Wherever a method is named below, the value is a machine-learned estimate of what it would give, not a calculation or measurement. Some random noise has been added.

According to ML-r2SCAN, the interfacial work of separation for a layer of Al(111) on a substrate of HfO$_2$(101) (tetragonal zirconia type) with an amount of oxygen equivalent to 3/4 ML sandwiched between them (remark: not checked against measurements) equals about 1.7 J m⁻².
The ML-r2SCAN functional places the relaxed separation energy per unit area for Bi(0001) on monoclinic tungsten trioxide-type WO$_3$(-101) with 14.1 atoms of sulfur per square nanometre where the two meet (remark: not checked against measurements) at 0.1 J m⁻².
For TiAl(101)/X1 oxyorthosilicate-type La$_2$SiO$_5$(-101) with 4.1e14 oxygen atoms per square centimetre between film and substrate (remark: not checked against measurements), ML-r2SCAN gives the separation energy per unit area (after relaxation, impurity kept on the side that minimizes the energy) as 1.0 J m⁻².
The ML-r2SCAN value of the work of separation (relaxed separated slabs minus the joined interface, per unit area, with the impurity on its preferred side) for an interface holding 4.2e14 titanium atoms per square centimetre between Ru(0001) and litharge-type PbO(001) (remark: not checked against measurements) is 1.51 J m⁻².
The ML-r²SCAN+rVV10 result for the work of separation of the In(101)/Nb-terminated 211 MAX-type Nb$_2$AlC(0001) boundary decorated with a sheet density of 4.0e14 titanium atoms per cm² (remark: this method has passed no lab check, and failed one on pairs that react) is about 3.6 J m⁻².
